Output of a DFT surrogate for known or invented materials:

| compound | symmetry | case | functional | defect formation enthalpy ΔH_f [eV] |
|---|---|---|---|---|
| Sn4TeS3 | R3m | neutral S vacancy, S-rich | ML-r²SCAN+rVV10 | 2.0 |
| Zr3Ti3Ag3Pd10Au14 | #11 | neutral Ti monovacancy (VTi), Ti-rich limit | ML-r2SCAN meta-GGA | 2.1 |